Machine-learning estimates, not calculations

Re on Hf's site next to Si on Hf's site in zircon-type HfSiO4 was studied in surrogate HSE06 (remark: shallow levels aren't counted), where its transition level for +1/0 relative to the VBM equals 3.95 eV. Within ML-HSE06, an extra Fe atom between lattice sites as a nearest neighbour of the Si-on-Hf substitution in polar orthorhombic HfO2 (Pca21) (remark: shallow levels aren't counted) is found to have a transition level for +1/0 relative to the VBM of 3.71 eV. Within estimated HSE06, substitutional niobium on the zirconium sublattice next to selenium replacing an oxygen atom in monoclinic ZrO2 (remark: shallow levels aren't counted) is found to have a +5/+3 ionization level above the VBM of 0.74 eV. Within surrogate HSE06, phosphorus at an indium site paired with substitutional zirconium on the indium sublattice in InGaZnO4 (P2/m) (an ordered alloy) (remark: shallow levels aren't counted) is found to have a transition level above valence band (+3/+1) of 2.53 eV. Hf at a site normally held by Si and a vacant N site on neighbouring sites in Si2N2O (Cmc21) was studied in ML-estimated HSE06 (remark: shallow levels aren't counted), where its transition level for -2/-3 relative to the VBM equals 6.49 eV. The Ag_Si-O_i pair in α-quartz SiO2 was studied in estimated HSE06 (remark: shallow levels aren't counted), where its energy of the -3/-5 transition above the valence band top equals 5.79 eV. Carbon substituting for oxygen paired with tellurium in place of one oxygen atom in hexagonal La2O3 (P-3m1) was studied in surrogate HSE06 (remark: shallow levels aren't counted), where its ε(+4/+2) referenced to the valence band edge equals 2.78 eV. Within estimated HSE06, Bi on Si's site next to C on Si's site in 4H-SiC (remark: shallow levels aren't counted) is found to have a +1/-1 ionization level above the VBM of 2.29 eV.